ML estimates (not simulated directly):

When the (101) surface plane of tetragonal Sb$_{3}$Pd (P4/nmm, no. 129) is calculated with an ML model of the study of adsorption in HSE06 (starting from r2SCAN's structures), the DFT-HSE06 adsorption energy of atomic fluorine is 0.06 eV. When orthorhombic HoBCl$_{6}$ (Amm2, no. 38) is calculated with ML-DFT-r2SCAN, the shear elastic modulus is 5.4 GPa. We ran ML-DFT-r2SCAN on amorphous (Al$_{2}$O$_{3}$)$_{0.504}$(WO$_{3}$)$_{0.4}$(Ga$_{2}$O$_{3}$)$_{0.096}$ (remark: a learned potential made the glass) and found that its static relative permittivity is 9.0. When tetragonal AgYTe$_{2}$(100) with a cubic Ta(110) overlayer is calculated with ML-r2SCAN+rVV10 with HSE06 band edges (remark: this method failed a lab check), the electron Schottky barrier is 0.77 eV.